Estimates from a network trained on simulations for possibly hypothetical materials (not calculations)

[ML-r²SCAN+rVV10] Ga2BeAs2Te [P3m1, No. 156]: bulk modulus = 69 GPa
[ML-HSE06] potassium lanthanum oxide (KLaO2) [R-3m, No. 166]: electronic permittivity = 3.30
[ML-HSE06 on a learned potential's paths] AlSiS3 [Cmc2_1, No. 36], S_i diffusion, path: the easiest: migration barrier = 0.65 eV
[ML-r²SCAN+rVV10] Sr2GeTeS2 [Fm-3m], temperature: 300: mean lattice thermal conductivity with one isotope of each element at 300 K by the Boltzmann equation in r2SCAN = 1.47 W/(m K)
[ML-r2SCAN] Fe2RhPt2Sr2B4 [Fmmm, No. 69]: shear modulus = 82 GPa
[ML-r²SCAN with hybrid band edges] a-GeO1.22N0.52 in contact with AlGaAs2 (remark: a learned potential made the glass; this method failed a lab check): electron barrier = -0.11 eV
[ML-RPBE] titanium platinum telluride (Ti7Pt35Te12) [Cmmm, No. 65], (0 1 0) facet: adsorption energy of H by RPBE = -0.10 eV
[ML-r2SCAN] Pd in Ru at 800 K: free energy of segregation to grain boundaries = -0.38 eV
[ML-r²SCAN+rVV10] aluminum (001) bonded to zirconium nitride (001) (remark: this method failed a lab check): work of separation = 1.85 J/m²
[ML-r2SCAN] Sc6SiP2S3(2 0 -1) slab [C2/m, No. 12]: surface energy = 0.89 J/m²
[an ML model of a learned potential] amorphous SiLaScOxNy (Si:La:Sc = 55:25:20, O:N = 76:24): density = 3.98 g/cm³
[ML-r2SCAN] amorphous La55Al36Si9 oxide (remark: a learned potential made the glass): formation energy = -3.43 eV/atom
[ML-r²SCAN+rVV10] BaRu2 [P63/mmc], (10-12) surface: work function = 2.47 eV
[ML-r2SCAN] calcium copper oxide (Ca5CuO6) [C2/m, No. 12], (1 1 1) facet: surface energy = 0.88 J/m²
[ML-GW (G0W0 from r²SCAN)] aluminum molybdenum palladium oxide (Al2MoPd3O9) [Ima2, No. 46]: estimated band gap = 1.50 eV
[ML-r²SCAN with HSE06 band edges] FeSbS [P21/c], Cl on S's site, in the growth that favours it most (remark: further charges may be stable): formation energy with Fermi level in mid gap = 1.48 eV